Approximate values: calculated results with some random noise added.

The table lists the approximate r2SCAN meta-GGA upper bound on the 3D migration barrier for migration of the Cl_O–V_O pair in Al₂O₃ (aluminium oxide) (C2/m, θ-phase, 3+ charge state) as 3.97 eV.
Result for migration of the Sc_Al–V_Al pair in Al₂O₃ (aluminium oxide) (C2/m, θ-phase, 3- charge state), approximate r2SCAN meta-GGA level, upper bound on the 3D migration barrier: 3.28 eV.
Method: approximate r2SCAN meta-GGA; property: upper bound on the 3D migration barrier; structure: interstitial B diffusion in AlN (aluminum nitride) (P6₃mc, wurtzite, 3+ charge state); value: about 1.8 eV.
Checked the approximate r2SCAN meta-GGA upper bound on the 3D migration barrier for interstitial Zr diffusion in GaN (gallium(III) nitride) (P6₃mc, wurtzite, 4+ charge state) (remark: In r2SCAN a form with the displaced host atom further from the guest, or the host further rearranged, lies up to 0.2 eV below the lowest compact form) and got about 2.30 eV.
The approximate r2SCAN meta-GGA number for the upper bound on the 3D migration barrier of interstitial Cr diffusion in ordered Hf₀.₅Zr₀.₅O₂ (Pc, ordered ferroelectric, neutral charge state, unpaired electrons: 2) (remark: If the spin changes on the way, to 4 unpaired electrons, the barrier in r2SCAN could be as low as 1.94 eV; If the spin changes on the way, to 4 unpaired electrons, the barrier in HSE06 could be as low as 1.79 eV) is about 3.75 eV.
This section concerns migration of the Si_Ti–V_Ti pair in TiO₂ (titania) (I4₁/amd, anatase, 4- charge state), whose upper bound on the 3D migration barrier in approximate r2SCAN meta-GGA is 3.59 eV.
For the upper bound on the 3D migration barrier of migration of the Cl_O–V_O pair in SnO₂ (stannic oxide) (P4₂/mnm, rutile, 1+ charge state) (remark: The lowest form has the vacancy as far from the guest as the definition allows, so they may repel, and be kept together only by the definition), approximate r2SCAN meta-GGA yields about 3.60 eV.
Next is Ru migration by the interstitial mechanism in Al2O3 (R-3c, corundum, charge +1, unpaired electrons: 1), where approximate r2SCAN meta-GGA puts the upper bound on the 3D migration barrier at about 3.06 eV.
The entry for N migration by the vacancy mechanism in SnO2 (P42/mnm, rutile, on O's site, paired with a vacancy of O, charge +1) records the approximate r2SCAN meta-GGA upper bound on the 3D migration barrier as 2.6 eV.
For reference, the approximate r2SCAN meta-GGA upper bound on the 3D migration barrier for migration of the Co_Ti–V_Ti pair in TiSi₂ (titanium disilicide) (Fddd, C54) (remark: The search reached its limit of time before it had tried every likely hop, so a lower path is likelier than usual) is about 4.6 eV.
Based on approximate r2SCAN meta-GGA, the upper bound on the 3D migration barrier for interstitial Ag diffusion in TiO₂ (titania) (P4₂/mnm, rutile, 1+ charge state) is estimated at about 1.21 eV.
Question: For migration of the Ca_Ga–V_Ga pair in Ga₂O₃ (gallia) (C2/m, β-phase, 4- charge state) (remark: The guest and the vacancy have formal charges of one sign, so they may repel, and be kept together only by the definition; In r2SCAN a form with the empty site further from the guest, or the host further rearranged, lies up to 0.5 eV below the lowest compact form; The r2SCAN search in 90 sites also met a path whose top is at only about 1.8 eV), what is the upper limit of the migration energy within the (2 0 1̄) plane in approximate r2SCAN meta-GGA? Answer: about 2.60 eV.
The short answer is that the approximate r2SCAN meta-GGA upper limit of the migration energy within the (1 0 0) plane for migration of the Al_Zr–V_Zr pair in ZrO₂ (zirconium oxide) (P2₁/c, monoclinic, 5- charge state) (remark: The guest and the vacancy have formal charges of one sign, so they may repel, and be kept together only by the definition) is about 2.21 eV.
The entry for interstitial Au diffusion in Al₂O₃ (aluminium oxide) (C2/m, θ-phase, 1- charge state) (remark: In r2SCAN a form with the displaced host atom further from the guest, or the host further rearranged, lies up to 0.5 eV below the lowest compact form) records the approximate r2SCAN meta-GGA upper limit of the migration energy within the (2 0 1̄) plane as 3.44 eV.
In the case of interstitial Mn diffusion in Ga₂O₃ (gallia) (C2/m, β-phase, 2+ charge state, unpaired electrons: 5), the upper bound on the 3D migration barrier from approximate r2SCAN meta-GGA is about 1.68 eV.
